Estimates, from a fitted model

For each compound: ML-estimated heat of formation [eV/atom]; ML-estimated highest zone-center phonon frequency [cm⁻¹]; ML-estimated Debye temperature [K]
H₃Sc: -0.52 1573 708
SnLi₂Cl₆ (P3̄m1): -1.6 367 217
Sb3Cu8: -0.04 211 272
WSm₃Br₃O₆: -3.0 747 290
Co₁.₆₈Ni₀.₃₂TiGa: -0.55 298 446
K4Hg9: -0.28 132 102
Pb₄Zr₅ (Pnma): -0.49 224 242
Rh4W: -0.18 237 420
CsO₈: -0.27 1449 176
zinc metagermanate: -1.9 715 491
PBr₄ (I4₁/amd): -0.44 470 115
TiO₀.₅F₀.₅: -2.6 522 520
Nb₂Hf: -0.05 218 185
NdLa₃O₆ (C2/c): -3.7 547 348
GeO (C2/m): -1.4 576 364
W₃Ta₂: -0.10 213 325
Si₂P: -0.18 535 500
Hf₅B₃: -0.64 623 370
Mn₂CaI₄Cl₂: -1.4 266 145
FeH2 (P42/mnm): 0.00 1659 636
RuYO: -1.9 494 376
MgLi₂F₄: -3.5 579 582
Ba3Nd2Se4O11: -2.4 735 279
Ba2CeSnO6: -3.1 693 406